Please note that all values here are machine-learned estimates of the indicated method's results, not actual calculations or measurements. Some random noise has been added.

The estimated hybrid DFT (HSE06) functional places the pairing energy for neutral defects (isolated defects minus complex) for a vacancy of O next to Fe on La's site in hexagonal La2O3 (P-3m1) at about 1.6 eV.
What does estimated DFT (r2SCAN) give for the segregation energy per dopant atom of an interstitial W atom sitting between the Er5Si3 film and the Si (111) surface (remark: an idealized interface)? -2.2 eV.
Within the estimated DFT (r2SCAN) approximation, the segregation energy (negative when the best interface site is more stable than a site inside the semiconductor) for the PdGa/Si (110) interface with an extra C atom between lattice sites (remark: an idealized interface) takes the value -2.18 eV.
For a single La atom replacing W as a nearest neighbour of the C_S substitutional defect in single-layer WS2, we find the estimated hybrid DFT (HSE06) binding energy (neutral pair relative to its separate neutral parts, positive if bound) to be about 0.7 eV.
What does estimated hybrid DFT (HSE06) give for the pair binding energy (> 0 is attractive) for neutral pair from neutral constituents of Si on N's site next to interstitial Li in wurtzite AlN (P63mc)? about 3.87 eV.
The short answer is that the estimated hybrid DFT (HSE06) pair binding energy (positive = bound) for neutral pair from neutral constituents for a substitutional Ba dopant next to a substitutional Au dopant in Si is 1.71 eV.
